Estimates, from a fitted model

# ML-estimated Young's modulus [GPa]; ML-estimated thermal conductivity κ [W/(m K)]; ML-estimated Debye temperature [K]; ML-estimated formation enthalpy [eV/atom]; ML-estimated volume per atom V₀ [Å³]
Ba$_{0.42}$Sb$_{10.3}$Ni$_{4}$Sn$_{1.7}$, 109 12 250 -0.25 23.1
Si$_{4}$Fe$_{4}$Ti$_{3}$C, 286 4.9 600 -0.63 12.08
SnAlCu$_{2}$, 108 77 290 -0.10 15.74
Gd3FeO6, 162 3.6 400 -3.30 13.84
Ba0.92Co4As6.4Sn5.6, 139 3.3 310 -0.33 20.0
Cs4Cr2In6C6O29, 68 1.6 310 -1.81 15.07
P63/mmc Ti0.79Fe2.21, 205 18 470 -0.19 12.46
Tl0.9Cd0.1, 16.8 30 81 -0.01 27.7
P63/mmc Ti3Si0.25Ge0.75C2, 318 34 730 -0.90 12.19
Ti$_{2}$AlC$_{0.58}$N$_{0.42}$, 287 31 730 -0.94 13.45
Zr$_{0.13}$Nb$_{0.87}$C, 482 35 770 -0.76 11.25
CdInCuS$_{3}$, 59 2.2 240 -0.66 22.4
Dy3Nb0.2Ta0.8O7, 205 1.1 420 -3.69 13.28
VPtI, 57 2.2 160 -0.54 22.7
HfCeTaMoCaC5, 267 8.0 430 -0.59 13.53
Pb$_{2}$H$_{3}$CPO$_{3}$Cl$_{2}$, 35.0 0.9 200 -1.12 15.39
tetragonal Cr$_{1.54}$PPt$_{4.46}$ (P4/mmm), 221 8 270 -0.44 14.39
Ga$_{3.25}$Be$_{9.75}$Yb, 185 26 570 -0.20 11.23
Fe$_{2}$Ge$_{2}$O$_{7}$, 149 8 500 -1.80 11.67
MnTi2C, 220 20 540 -0.56 12.63
Nb$_{7.53}$Fe$_{5.47}$, 219 9 400 -0.08 14.96
orthorhombic Li$_{0.86}$Ag$_{0.14}$AlSe$_{2}$ (Pna2$_{1}$), 48.5 1.8 260 -1.20 22.8
Ti$_{0.03}$W$_{0.97}$C, 636 80 650 -0.22 10.43
S$_{5}$Si, 19.6 3.0 220 -0.41 24.9
Fe2Ge4Ni7PdY6, 138 4.6 320 -0.62 17.04
Mn3ZnN0.9024O0.0576, 198 5.7 430 -0.35 11.94
Er$_{0.667}$Yb$_{0.667}$Lu$_{0.667}$Si$_{1.5}$Ge$_{0.5}$O$_{7}$, 195 3.8 480 -3.39 12.31
HoTeAsO$_{6}$, 119 2.3 370 -2.13 13.37
Re$_{0.5}$Fe$_{0.5}$, 389 36 430 -0.01 12.84
ZrCu$_{2}$, 119 22 310 -0.17 15.29
cubic Ni$_{4}$Bi$_{9.81}$Sn$_{2.19}$ (Im$\bar{3}$), 59 10 150 -0.08 25.0
Gd2Cr2Ge3, 128 2.1 290 -0.61 18.76